About these data: all values are estimated by a machine-learned model of the named method and are neither calculated nor measured. Some random noise has been added.

Applied to substitutional Mn adjacent to substitutional vanadium in Si-I, ML-estimated HSE06 gives the complex binding energy for neutral pair from neutral constituents (energy released on pairing) as 2.69 eV.
Note on one F atom in an interstitial position located at the Ge (001)/LaRh3 (relaxed from COD 1539391) boundary (remark: an idealized interface): dopant segregation energy (best interface site relative to the semiconductor interior, negative if the interface is preferred) with ML-estimated r2SCAN is -2.5 eV.
The ML-estimated HSE06 data give the E_bind for neutral defects (positive means attraction) for a complex of sulfur at the germanium position and rhenium at the silicon position in zinc-blende Si₀.₅Ge₀.₅ (ordered alloy) as 2.1 eV.
At the ML-estimated r2SCAN level, the dopant segregation energy (positive if the dopant prefers the semiconductor interior to every interface site) for one Ti atom in an interstitial position at the junction of VRh (relaxed from COD 1523175) and Si (001) (remark: an idealized interface) is -2.0 eV.
Evaluating the best-site segregation energy (interface minus semiconductor interior) for interstitial Al sitting between the K film and the Si (001) surface (remark: an idealized interface) with ML-estimated r2SCAN gives about -2.1 eV.
